Machine-learning estimates, not calculations

Calculations on PdCu3(111) (Pm-3m) on top of AlSb(111)B (F-43m) with ML-predicted r2SCAN+rVV10 (remark: this method failed a lab check: work of separation) yield a work of interfacial separation of 1.8 J/m2.
With ML-predicted r2SCAN+rVV10, we obtain for P42/mmc PtS(001) on Fm-3m SnTe(100) a work of interfacial separation of 0.39 J/m2.
With ML-predicted r2SCAN+rVV10, we obtain for Cmce Ga(111) on P-6m2 WN(10-12) a work of interfacial separation of 3.32 J/m2.
With ML-predicted r2SCAN+rVV10, we obtain for NaI(100) (Fm-3m) on top of CaCl2(100) (Pnnm) a work of interfacial separation of 0.17 J/m2.
With ML-predicted r2SCAN+rVV10, we obtain for CaAgAs(10-10) (P-62m) on top of Ag2GeS3(100) (Cmc2_1) a work of interfacial separation of 1.04 J/m2.
Calculations on MgSiAs2(001) (I-42d) on top of In4Se3(010) (Pnnm) with ML-predicted r2SCAN+rVV10 yield a work of interfacial separation of 0.56 J/m2.
With ML-predicted r2SCAN+rVV10, we obtain for Nb(100) (Im-3m) on top of CeO2(111) (Fm-3m) (remark: this method failed a lab check: work of separation) a work of interfacial separation of 3.09 J/m2.
Calculations on Hf(10-11) (P6_3/mmc) on top of TiW(110) (Fd-3m) [bcc (110)] with ML-predicted r2SCAN+rVV10 yield a work of interfacial separation of 4.06 J/m2.